Ir3Pd12Nb (space group P4/mmm); ML-r2SCAN; estimated band gap: 0.00 eV
Ca6Bi2AsP (space group P21/c), Ni on Bi's site; ML-HSE06 (remark: further charges may be stable); acceptor ionization energy (0/-1): 0.73 eV
Ag(111) on LiNbO3(11−20) (lithium niobate structure); ML-r2SCAN+rVV10 (remark: this method failed a lab check); work of separation: 0.61 J m⁻²
strontium hafnate/lead zirconate interface (substrate: K0.5Na0.5TaO3(001)); an ML model of a dielectric-dependent hybrid with spin–orbit coupling (remark: this method failed a lab check); CBM of PbZrO3 relative to SrHfO3: -1.94 eV
glassy SiO2-Sc2O3-Al2O3 (22.4 mol% Sc2O3 and 5.8 mol% Al2O3, balance SiO2); ML-r2SCAN (remark: a learned potential made the glass); ΔE_form: -3.18 eV atom⁻¹
Cd4Se3O (space group R3m), neutral vacancy on the Se sublattice, under selenium-rich conditions; ML-r2SCAN; formation enthalpy: 1.98 eV
CuAu (101) on a MgCu2 (111) substrate; ML-r2SCAN+rVV10 (remark: this method failed a lab check); work of separation: 3.06 J m⁻²
Cu3ZnS4 (space group R3m), Zn interstitial migration, ion charge: 2, path: the easiest; ML-HSE06 on a learned potential's paths; diffusion barrier: 0.45 eV